{"formula": "CdBr2", "sg": "P-3m1", "case": "temperature: 300", "xc": "ML-r2SCAN+rVV10", "mean lattice thermal conductivity with one isotope of each element at 300 K by the Boltzmann equation in r2SCAN [W/(m K)]": 1.81}
{"formula": "SrSbO2Cl", "sg": "Cmcm, no. 63", "case": "absolute temperature 300 K", "xc": "ML-r²SCAN", "isotopically pure lattice thermal conductivity [W/(m K)]": 4.1}
{"formula": "GaMnWO6", "sg": "Cc, no. 9", "case": "absolute temperature 300 K", "xc": "ML-r2SCAN+U", "isotopically pure lattice thermal conductivity [W/(m K)]": 6.8}
{"formula": "Sr2ThS4", "sg": "P-3", "xc": "ML-r2SCAN+rVV10", "mean lattice thermal conductivity with one isotope of each element at 300 K by the Boltzmann equation in r2SCAN [W/(m K)]": 2.46}
{"formula": "N2S", "sg": "P2_1, no. 4", "case": "absolute temperature 300 K", "xc": "ML-r2SCAN+rVV10", "isotopically pure lattice thermal conductivity [W/(m K)]": 3.3}
{"formula": "PbSnTeSe", "sg": "P4/nmm", "xc": "ML-r²SCAN", "mean lattice thermal conductivity with one isotope of each element at 300 K by the Boltzmann equation in r2SCAN [W/(m K)]": 0.97}
{"formula": "Bi2TeO6", "sg": "P2_1/c, no. 14", "case": "absolute temperature 300 K", "xc": "ML-r²SCAN", "isotopically pure lattice thermal conductivity [W/(m K)]": 3.12}
{"formula": "CuMgS3", "sg": "C2/c, no. 15", "xc": "ML-r²SCAN", "mean lattice thermal conductivity with one isotope of each element at 300 K by the Boltzmann equation in r2SCAN [W/(m K)]": 2.91}